UAu2Al (space group Pnma)
functional: ML-DFT-r2SCAN
free-carrier plasma energy without interband screening: 2.16 eV

ScPd8Si2 (space group #71)
functional: ML-DFT-r2SCAN
free-carrier plasma energy without interband screening: 4.11 eV

Sn2NiSi2 (space group #12)
functional: ML-DFT-r2SCAN
free-carrier plasma energy without interband screening: 4.71 eV

YNi3Cu2 (space group Cmmm)
functional: ML-DFT-r2SCAN
free-carrier plasma energy without interband screening: 4.31 eV

Mg2Zn4Sn7Ge5Au8 (space group #186)
functional: ML-DFT-r2SCAN
free-carrier plasma energy without interband screening: 3.59 eV

Nb12Pt3Mn (space group Pmmm)
functional: ML-DFT-r2SCAN
free-carrier plasma energy without interband screening: 2.49 eV

TiFeAsSi (space group #129)
functional: ML-DFT-r2SCAN
free-carrier plasma energy without interband screening: 2.82 eV

Rh2TiIn (space group #225)
functional: ML-DFT-r2SCAN
free-carrier plasma energy without interband screening: 3.62 eV

Ti3InGa4Au14 (space group C2)
functional: ML-DFT-r2SCAN
free-carrier plasma energy without interband screening: 3.04 eV

ZrPt2Bi (space group #123)
functional: ML-DFT-r2SCAN
free-carrier plasma energy without interband screening: 5.24 eV

LaMg5Ag4 (space group #123)
functional: ML-DFT-r2SCAN
free-carrier plasma energy without interband screening: 5.77 eV

YPbO (space group I4/mmm)
functional: ML-r²SCAN+rVV10
free-carrier plasma energy without interband screening: 5.65 eV